Estimates for ideal, clean interfaces

{"compound": "face-centered cubic Pd(111)/C49 ZrSi₂(021) interface", "method": "ML-r2SCAN+rVV10", "ideal work of separation (W_sep) [J m⁻²]": 4.29}
{"compound": "cubic LaRu₂(100)/MgCu2-type YPt₂(100) interface", "method": "ML-r2SCAN+rVV10", "ideal work of separation (W_sep) [J m⁻²]": 4.13}